These notes report only estimates from a machine-learned model of what the named methods would give, not calculations or measurements. Some random noise has been added.

Based on ML-r2SCAN, the minimum segregation energy (interface minus semiconductor interior, at the most favourable site) for As occupying one Si site at the junction of PtSn (relaxed from COD 1539840) and Si(111) (remark: an idealized interface) is estimated at -0.5 eV.
Note that the ML-HSE06 defect-pair binding energy (all species neutral, positive for attraction) for the first-neighbour pair formed by the Y_Si substitutional defect and the C-on-O substitution in HfSiO4 is 2.4 eV.
In the ML-r2SCAN description of an interstitial Nb atom in the interfacial region of Ru2P (relaxed from COD 9009203)/Ge(111) (remark: an idealized interface), the interfacial segregation energy is -4.07 eV.
[ML-HSE06] The pairwise binding energy for a single O atom replacing As and a vacancy left by a missing In atom in adjacent positions in the In0.5Ga0.5As, with In and Ga in alternate (001) planes (the real alloy is mostly random) lattice (remark: all defects neutral) is 1.4 eV.
Our ML-HSE06 estimate of the total neutral-cluster binding energy for a complex of one vacancy and one Si and two Sb on adjoining lattice sites in germanium is 3.1 eV.
Q: What is the ML-HSE06 pair binding strength (energy by which the neutral pair lies below its separate neutral constituents) for the Ru interstitial immediately neighbouring the Cd-on-Si substitution in SiGe, ordered as zinc blende (the real alloy is random)? A: 1.8 eV.
With exchange and correlation described by ML-HSE06, the binding energy (neutral pair relative to its separate neutral parts, positive if bound) for the 1NN complex of S on the O sublattice with one vanadium atom in place of a host Ga atom in β-Ga2O3 is about -0.52 eV.
[ML-HSE06] The complex binding energy (sum of the two neutral formation energies minus that of the neutral pair) for an extra Ni atom between lattice sites as a nearest neighbour of N occupying one O site in rutile GeO2 is about 3.31 eV.
As for a single Hf interstitial immediately neighbouring Se on the O sublattice in ZrO2 (P21/c), the binding energy (separated minus paired, all defects neutral) with ML-HSE06 comes out at 0.3 eV.
Within the ML-HSE06 approximation, the interstitial trapping energy for the vacancy-dopant cluster P2V in Ge (Fd-3m) with the Nb interstitial attached (remark: all defects neutral) takes the value about 3.0 eV.
The trap binding energy (last interstitial only, all species neutral, positive if trapped) obtained with ML-HSE06 for an extra W atom between lattice sites held at a complex of one vacancy and one Se on adjoining lattice sites in Ge is 2.5 eV.
Our ML-r2SCAN+rVV10 estimate of the work of separation after relaxation for a film of TiN(001) on CaF2(110) (fluorite structure) with a sheet density of 3.6e14 Mn atoms per cm² at the interface (remark: this method failed a lab check: a work of adhesion's change between two substrates) is 0.8 J/m2.
Estimated neutral binding energy (referenced to the two isolated neutral defects, positive if pairing is favoured) for a complex of an interstitial F atom and a single Co atom replacing Ge at nearest-neighbour separation in SiGe, ordered as zinc blende (the real alloy is random) (ML-HSE06): 1.18 eV.
[ML-r2SCAN] The relaxed work of separation for the Pd(111)-on-WC-ended W2C(110) (ζ-Fe2N structure) interface carrying S impurities at 6.7e14 cm⁻² (remark: not checked against measurements) is 1.7 J/m².
The ML-HSE06 prediction for the pair binding energy (energy of the isolated neutral defects minus that of the neutral pair) of Pd at a site normally held by Cu directly beside one Br atom in place of a host O atom in Cu2O is 0.99 eV.
[ML-HSE06] The pair binding energy for a pair of adjacent defects in GeO2 (P3121) comprising an interstitial Pt atom and the Sn_Ge substitutional defect (remark: all defects neutral) is about 1.2 eV.
Estimated separation energy per unit area (after relaxation, impurity kept on the side that minimizes the energy) for W2C(101) (ζ-Fe2N structure) coated with RuAl(110), with 1.3e15 atoms/cm² of B at the boundary (remark: this method has passed no lab check, and failed one on pairs that react) (ML-r2SCAN+rVV10): 3.9 J/m².
